Neural-network predictions for materials that may not exist (not first-principles results):

- Si5H3ClO2 (space group P2_1/c): ML-r2SCAN+rVV10 mean electron effective mass 1.15 electron masses
- Ba2MnTe3 (space group Pnma): ML-r2SCAN meta-GGA mean electron effective mass 0.56 electron masses
- Zn2Fe3BiO8 (space group R-3m): ML-r2SCAN+U mean electron effective mass 3.8 electron masses
- BaCd3O6 (space group Cmmm): ML-r2SCAN meta-GGA mean electron effective mass 0.87 electron masses
- La3BiPt4F28 (space group P1): ML-r2SCAN meta-GGA mean electron effective mass 7.9 electron masses
- Rb3Ta2Tl3F16 (space group P6_3mc): ML-r2SCAN meta-GGA mean electron effective mass 7.8 electron masses
- C6H13NO2 (space group P1): ML-r2SCAN+rVV10 mean electron effective mass 3.4 electron masses
- C7H13Br3HgN2 (space group Cc): ML-r2SCAN+rVV10 mean electron effective mass 1.83 electron masses
- Fe8Ti3O18 (space group C2/m): ML-r2SCAN meta-GGA mean electron effective mass 6.0 electron masses
- Ca2(OH)2BrCl (space group P3m1): ML-r2SCAN meta-GGA mean electron effective mass 0.44 electron masses
- Sr3HgBr8 (space group Cmmm): ML-r2SCAN+rVV10 mean electron effective mass 0.55 electron masses
- SrSnS2 (space group Imm2): ML-r2SCAN, over all directions mean electron effective mass 0.247 electron masses
- C10H8CaF4Cl6 (space group C2/c): ML-r2SCAN+rVV10 mean electron effective mass 3.8 electron masses
- Lu5Nb2O12 (space group C2/m): ML-r2SCAN meta-GGA mean electron effective mass 4.8 electron masses
- NaLuCr2O8 (space group P4mm): ML-r2SCAN meta-GGA mean electron effective mass 2.12 electron masses
- Cd2CrSbO6 (space group P2_1/m): ML-r2SCAN+U mean electron effective mass 0.31 electron masses
- DyAgOS (space group P4/nmm): ML-r2SCAN meta-GGA mean electron effective mass 0.33 electron masses
- SrSmCrO4 (space group Pna2_1): ML-r2SCAN, over all directions mean electron effective mass 1.39 electron masses
- C8H12ClN3O (space group P-1): ML-r2SCAN+rVV10 mean electron effective mass 6.0 electron masses
- RbNaMgO2 (space group C2/c): ML-r2SCAN meta-GGA mean electron effective mass 0.39 electron masses
- Sr2B4Pb2SO14 (space group Pmm2): ML-r2SCAN meta-GGA mean electron effective mass 1.23 electron masses
- KRbLi4Tc2Te4O4 (space group P-1): ML-r2SCAN meta-GGA mean electron effective mass 3.9 electron masses
- InPbNbO6 (space group P-31c): ML-r2SCAN meta-GGA mean electron effective mass 0.45 electron masses
- C16H10FNNiS (space group P-1): ML-r2SCAN+rVV10 mean electron effective mass 6.5 electron masses
- Cs4CuAuSi2 (space group Pm): ML-r2SCAN+rVV10 mean electron effective mass 0.57 electron masses
- Ra3AlGaO6 (space group I4/mmm): ML-r2SCAN, without spin-orbit coupling, over all directions mean electron effective mass 0.35 electron masses
- LaPuCd2As2O2 (space group P4mm): ML-r2SCAN meta-GGA mean electron effective mass 9.6 electron masses
- PbMoF5 (space group C2/c): ML-r2SCAN+U mean electron effective mass 0.88 electron masses
- KTiF6 (space group Immm): ML-r2SCAN+U mean electron effective mass 16.4 electron masses
- Al2Fe3W(PO4)6 (space group R3): ML-r2SCAN+U mean electron effective mass 24.1 electron masses
- Ag3In(AsO4)2 (space group C2/m): ML-r2SCAN meta-GGA mean electron effective mass 0.33 electron masses
- CaBi2O6 (space group P-31m): ML-r2SCAN meta-GGA mean electron effective mass 0.39 electron masses